According to ML-r2SCAN with HSE06 band edges, a RuGa/3C-SiC(100) Schottky junction (remark: this method failed a lab check) has an electron barrier of 0.75 eV. According to ML-DFT-r2SCAN, LiMg3Mn3Ti7N14 (space group P1) has a bulk modulus of 206 GPa. According to ML-r2SCAN+rVV10, P6/mmm SrAg5(10-10) on P21 Te2O5(001) (remark: this method failed a lab check) has a work of separation of 2.12 J/m². At the ML-r2SCAN+rVV10 level, a (021) slab of TiNb3Te6 (space group Cmcm, no. 63) shows a surface energy of 0.71 J/m2.